| compound | functional | remark | φBn [eV] |
|---|---|---|---|
| VNi₃(001) [I4/mmm] on an AlGaN₂(010) [Pmc2₁] [wurtzite (10-10)] substrate | ML-r²SCAN+rVV10 with HSE06 band edges | this method failed a lab check | 1.84 |